## AuZnMg14 (Amm2)
ML-DFT (r2SCAN) results
ε2 at 1 eV excluding the intraband (Drude) term: 73

## Cd2AuRh (P-3m1)
ML-DFT (r2SCAN) results
ε2 at 1.25 eV excluding the intraband (Drude) term: 17.2

## Ag2CoTaLa4 (P1)
ML-DFT (r2SCAN) results
universal anisotropy index A^U: 1.02

## C8H9ClN2O4 (P-1)
ML-r²SCAN+SOC results
k-linear spin-splitting coefficient of the valence band: 0.0000 eV Å